# Surrogate-model predictions for known or invented materials (not first-principles results)

[ML-DFT (r2SCAN)] LiCuO (Pnnm): electronic permittivity by r2SCAN = 5.37
[ML-HSE06+SOC] InxGa1−xP (x = 0.625)/InxGa1−xP (x = 0.4375) heterojunction, pseudomorphic on GaAs(110) (remark: this method failed a lab check): electron barrier from the first layer into the second = 0.12 eV
[ML-r2SCAN+rVV10] amorphous S51Sn34Zr15 oxynitride with 20% N (remark: a learned potential made the glass): formation energy = -1.85 eV/atom
[ML-r2SCAN+rVV10 with HSE06 band edges] Pt(001) coating on La2O3(0001): electron barrier = 3.01 eV
[ML-r2SCAN+rVV10 with HSE06 band edges] cubic YNiSb(100)/cubic La2Zr2O7(110) heterojunction: valence offset (film less substrate) = 4.06 eV
[ML-r2SCAN+rVV10 with HSE06 band edges] Sn(100) on CaO(001) (rock salt structure): electron barrier = 2.56 eV
[ML-DFT (r2SCAN)] Mg–Ni glass (51 at.% Mg and 49 at.% Ni) (remark: a learned potential made the glass): formation energy = -0.07 eV/atom
[ML-r2SCAN with HSE06 band edges] LaOs2/Si(111) Schottky junction, with interfacial Te (remark: this method failed a lab check): electron barrier = 0.36 eV